In<sub>3</sub>Po<sub>4</sub>Br in Cm, no. 8 by ML-HSE06 hybrid DFT → predicted bandgap 0.71 eV